compound  functional  remark  result
amorphous SiO2/HfO2 with an oxide layer of 75% Ag and 25% Ba  ML-r2SCAN meta-GGA  a learned potential made the glass; this method failed a lab check; the HfO2 is largely crystalline  Vt shift -1.099 V
Rh3Ru on an a-HfO2 substrate  ML-r2SCAN meta-GGA  a learned potential made the glass  work of separation W_sep without relaxation 1.77 J/m^2